{"compound": "monoclinic AgGaHgS3", "space_group": "Cm", "system": "(010) slab", "method": "ML-r2SCAN meta-GGA", "VBM depth below vacuum [eV]": 5.95}